Predictions of a model fitted to DFT:

## rhombohedral C4 Hf3 W1 in R-3m, #166
ML-DFT-r2SCAN results
ρ$_{0}$ × λ: 20.8 ×10⁻¹⁶ Ω m²